Surrogate-model predictions

HfRu(111)/BaAgP(11$\bar{2}$0) was studied in surrogate r²SCAN+rVV10 (remark: this method failed a lab check: work of separation), where its work of separation equals 2.54 J/m².
Within surrogate r²SCAN+rVV10, AuSn$_4$(001)/Rh(110) is found to have a work of separation of 3.45 J/m².
I4/mmm Pt2Si(100) on I-42d MgSiAs2(101) was studied in surrogate r²SCAN+rVV10 (remark: this method failed a lab check: work of separation), where its work of separation equals 1.86 J/m².
Within surrogate r²SCAN+rVV10, Pd(110)/AgCd$_2$GaS$_4$(100) (remark: this method failed a lab check: work of separation) is found to have a work of separation of 2.12 J/m².
InAs(110)/BaNb$_2$O$_6$(010) was studied in surrogate r²SCAN+rVV10, where its work of separation equals 0.62 J/m².
Within surrogate r²SCAN+rVV10, R-3m CuAlO2(01-12) on P21/c SrBiO3(010) is found to have a work of separation of 1.6 J/m².
FeNi$_3$(111)/ZnTe(100) was studied in surrogate r²SCAN+rVV10 (remark: this method failed a lab check: work of separation), where its work of separation equals 1.56 J/m².
Within surrogate r²SCAN+rVV10, P4/mmm MnPt(101) on P3121 AlPO4(10-10) (remark: this method failed a lab check: work of separation) is found to have a work of separation of 0.7 J/m².
RuAl(110)/PaIr$_3$(100) was studied in surrogate r²SCAN+rVV10, where its work of separation equals 4.84 J/m².
Within surrogate r²SCAN+rVV10, P21/m Nb2Se3(10-1) on Fdd2 Ag2O3(010) (remark: this method failed a lab check: work of separation) is found to have a work of separation of 1.85 J/m².
Within surrogate r²SCAN+rVV10, Be(10$\bar{1}$1)/Sn(110) is found to have a work of separation of 1.72 J/m².
TaSi$_2$(0001)/Ca$_4$As$_2$O(101) was studied in surrogate r²SCAN+rVV10 (remark: this method failed a lab check: work of separation), where its work of separation equals 1.62 J/m².